ML-r²SCAN with HSE06 band edges gives the C vacancy in aluminium tetraoxycarbide (Al₄CO₄) (Cmc2₁) (remark: further charges may be stable) a (+1/0) donor level above the valence band of 3.13 eV. ML-r²SCAN with HSE06 band edges gives Zr-site Al in Ca₂Zr₃O₈ (C2/m) (remark: further charges may be stable) a (+1/0) donor level above the valence band of 1.18 eV. ML-DD-RSH-CAM predicts that a Sr antisite on the Fe site in SrFe₆O₄(SbO₄)₄ (P1̄) (remark: further charges may be stable) has a (+1/0) donor level above the valence band of 1.44 eV. ML-r²SCAN with HSE06 band edges predicts that As on Ge's site in Ge (P63/mmc) (remark: further charges may be stable) has a (+1/0) donor level above the valence band of 0.46 eV. ML-DFT-HSE06 predicts that Se-site F in HgCd₂Se₂S (Cmc2₁) (remark: further charges may be stable) has a (+1/0) donor level above the valence band of 1.20 eV. ML-r²SCAN with HSE06 band edges gives the Te vacancy in Mg₃MnTe₄ (C2/m) (remark: further charges may be stable) a (+1/0) donor level above the valence band of 1.17 eV. ML-r²SCAN with HSE06 band edges predicts that Co-site Mg in AgCoHgGeO₄ (I4̄) (remark: further charges may be stable) has a (+1/0) donor level above the valence band of 0.63 eV. ML-r²SCAN with HSE06 band edges predicts that P-site Si in CaGe₂P₂ (P4₂mc) (remark: further charges may be stable) has a (+1/0) donor level above the valence band of 0.06 eV.